Rough figures, taken from calculations and perturbed at random

With approximate hybrid DFT (HSE06), we obtain for the nitrogen–tantalum complex (N(O)–Ta(Hf)) in monoclinic hafnia (remark: N_O–Ta_Hf(+6) has rearranged away from the named sites; N_O–Ta_Hf(+6) may not be converged; the host may rearrange around N_O(+6); N_O(+6) may not be converged) a binding energy of the complex for Fermi level at the host's own trapped hole's level (energy cost of separating the pair) of -1.56 eV.

Calculations on the antimony–chlorine complex (Sb(Si)–Cl(i)) in silicon with approximate hybrid DFT (HSE06) (remark: Sb_Si–Cl_i(+2) is lower with its parts further apart) yield a binding energy of the complex for Sb(Si)^{+1} + Cl(i)^{+1} ⇌ (Sb(Si)-Cl(i))^{+2} (energy cost of separating the pair) of -0.52 eV.

Calculations on Si on Al's site next to a vacancy of Al in α-Al2O3 in R-3c with approximate hybrid DFT (HSE06) (remark: Si_Al–v_Al(+2) can rearrange into a lower defect; the host may rearrange around Si_Al–v_Al(+2); Si_Al–v_Al can rearrange into a lower defect; the host may rearrange around v_Al(+1); v_Al can rearrange into a lower defect) yield a binding energy of the complex for Si(Al)^{+1} + V(Al)^{+1} ⇌ (Si(Al)-V(Al))^{+2} (energy cost of separating the pair) of 0.09 eV.

With approximate hybrid DFT (HSE06), we obtain for nitrogen on the oxygen site (N(O)) in magnesium oxide a (0/-1) CTL above the VBM of 1.95 eV.